Machine-learning estimates, not calculations

Task: estimate the ML-estimated HSE06 result for Sc on In's site next to interstitial Cu in zinc-blende InP.
Answer: binding energy (positive if they attract) (Fermi level at the conduction band's bottom) 0.11 eV

Task: estimate the estimated HSE06 result for the first-neighbour pair formed by one Hf atom in place of a host In atom and an extra Na atom between lattice sites in InGaZnO4 (P2/m) (an ordered alloy).
Answer: binding energy (positive if they attract) (Fermi level at the valence band's top) -0.23 eV

Task: estimate the ML-estimated HSE06 result for a manganese interstitial paired with an O_i interstitial in α-Al2O3.
Answer: binding energy evaluated at mid-gap 1.84 eV

Task: estimate the ML-HSE06 result for the Cu_Si-F_O complex in α-quartz SiO2.
Answer: fixed-charge binding energy for Cu_Si(-2) + F_O(+1) → Cu_Si–F_O(-1) 4.13 eV